Machine-learning estimates, not calculations

Pm-3n Nb3Te(100)/Fm-3m Rh(100) interface / estimated r²SCAN+rVV10 / work of separation: 4.99 J/m²
Fm-3m NdS(100)/Cmcm BaCu4S3(010) interface / estimated r²SCAN+rVV10 (remark: this method failed a lab check: work of separation) / work of separation: 0.84 J/m²
F-43m InAs(110) on I-42m Cu2ZnGeS4(110) / estimated r²SCAN+rVV10 / work of separation: 0.79 J/m²
Im-3m Ra(110)/P63/mmc Ti2InN(0001) interface / estimated r²SCAN+rVV10 / work of separation: 1.54 J/m²
Tl(0001) on Cu2O(111) (cuprite structure) / estimated r²SCAN+rVV10 (remark: this method failed a lab check: a work of adhesion's change between two substrates) / work of separation: 1.22 J/m²
R-3c Ga2O3(01-12)/Pmc21 AlInN2(010) [wurtzite (10-10)] interface / estimated r²SCAN+rVV10 / work of separation: 1.55 J/m²
P6/mmm TiB2(10-12)/P4/nmm Ta2Se(001) interface / estimated r²SCAN+rVV10 / work of separation: 1.31 J/m²
Ibam SiS2(100)/P63/mmc BaNiO3(10-10) interface / estimated r²SCAN+rVV10 / work of separation: 0.17 J/m²
Au(001) on Mo-ended Mo3Si(110) (A15 structure) / estimated r²SCAN+rVV10 (remark: this method has passed no lab check, and failed one on pairs that react) / work of separation: 3.47 J/m²
Immm Nb3B4(001)/I-4 InPS4(100) interface / estimated r²SCAN+rVV10 (remark: this method failed a lab check: work of separation) / work of separation: 2.05 J/m²
I4/mcm CuAl2(211)/R-3m KLaS2(10-14) interface / estimated r²SCAN+rVV10 (remark: this method failed a lab check: work of separation) / work of separation: 0.89 J/m²
Cr(110) bonded to LaInO3(100) / estimated r²SCAN+rVV10 (remark: this method failed a lab check: a work of adhesion's change between two substrates) / work of separation: 2.83 J/m²
Pnma Ir3Si4(100)/Pm-3m SrTiO3(100) interface / estimated r²SCAN+rVV10 (remark: this method failed a lab check: work of separation) / work of separation: 1.87 J/m²
C2/m NbAs2(001)/P-6m2 LiPd(10-10) interface / estimated r²SCAN+rVV10 / work of separation: 2.82 J/m²
I4/mcm Zr2Si(211)/P6/mmm YGa2(0001) interface / estimated r²SCAN+rVV10 / work of separation: 2.68 J/m²
I4/mmm MoSi2(001) on Fd-3m ScNi2(111) / estimated r²SCAN+rVV10 / work of separation: 4.37 J/m²
R-3m Sb2Te3(0001) on Fm-3m CdF2(110) / estimated r²SCAN+rVV10 / work of separation: 0.39 J/m²
Fd-3m YIr2(110) on P6/mmm AlB2(0001) / estimated r²SCAN+rVV10 / work of separation: 4.66 J/m²
Cmcm Fe3Al2Si4(001)/C2/m Nb6C5(11-1) interface / estimated r²SCAN+rVV10 / work of separation: 4.07 J/m²
Pnma La2TiO5(100)/Pm-3m ScF3(110) interface / estimated r²SCAN+rVV10 / work of separation: 1.9 J/m²
P63/mmc Ti3Al(0001)/P6/mmm YSi2(10-10) interface / estimated r²SCAN+rVV10 / work of separation: 3.16 J/m²
Pm-3m PrHg(111)/P63/mmc Ti3AlC2(0001) interface / estimated r²SCAN+rVV10 / work of separation: 2.77 J/m²
Pmmn Ag3Sn(001)/Pnma CaSc2O4(001) interface / estimated r²SCAN+rVV10 (remark: this method failed a lab check: work of separation) / work of separation: 0.99 J/m²
Cmcm CaAg(010)/Pm-3m LaPd3(111) interface / estimated r²SCAN+rVV10 / work of separation: 1.83 J/m²
Im-3m W(100) on I41/amd TbPO4(110) / estimated r²SCAN+rVV10 (remark: this method failed a lab check: work of separation) / work of separation: 1.76 J/m²
Fm-3m Cu(110)/C2/c Cu6Sn5(100) interface / estimated r²SCAN+rVV10 / work of separation: 2.55 J/m²
P21/m TaS3(10-2) on Pnma SrIn2O4(001) / estimated r²SCAN+rVV10 (remark: this method failed a lab check: work of separation) / work of separation: 0.8 J/m²
Fm-3m NaCl(100) on P31c Ge3N4(10-10) / estimated r²SCAN+rVV10 / work of separation: 0.81 J/m²
Fm-3m Au(110)/P4/mbm Ta3B2(110) interface / estimated r²SCAN+rVV10 / work of separation: 3.9 J/m²
R-3m TlBiS2(10-14)/Pm-3m SrZrO3(110) interface / estimated r²SCAN+rVV10 / work of separation: 0.85 J/m²
Pm-3m HoMg(100) on P-3m1 TiTe2(0001) / estimated r²SCAN+rVV10 / work of separation: 1.89 J/m²
Fddd Ag2SO4(011)/Fm-3m SrF2(110) interface / estimated r²SCAN+rVV10 / work of separation: 0.83 J/m²